Surrogate-model predictions for materials that may not exist (not simulated directly):

At the ML-r2SCAN+rVV10 with HSE06 band edges level, 1L-SnSe₂ supported on Bi(0001) (remark: this method failed a lab check) shows an electron Schottky barrier of 0.11 eV.
According to ML-r²SCAN, the interface between largely disordered AlLu and a-ZrO₂, interfacial oxygen 2 nm⁻² (remark: a learned potential made the glass) has a work of separation W_sep without relaxation of 4.41 J/m².
According to ML-r2SCAN+rVV10, a dilute Cr solute in As (R-3m) has a solution energy E_sol (elemental solute reference) of 0.44 eV.
According to ML-r²SCAN, a FeSn/AlGaSb₂(110) Schottky contact has an areal energy density of the interface of 1.30 J/m².
At the ML-r²SCAN level, Gd₂Pb₃Se₁₀ (C2, #5) shows a predicted energy gap of 0.77 eV.
At the ML-r²SCAN level, amorphous Nb37P63 (remark: a learned potential made the glass; the modulus is about 15% above a fully relaxed glass's) shows a Young's modulus E of 135 GPa.
At the ML-r²SCAN level, amorphous iron-yttrium-copper-phosphorus (49 at.% Fe, 22 at.% Y, 20 at.% Cu and 9 at.% P) (remark: a learned potential made the glass) shows a formation energy of -0.09 eV per atom.
According to ML-r²SCAN, the (102) surface of Na4TiS4 (P-421c) has an E_vac − E_VBM of 4.72 eV.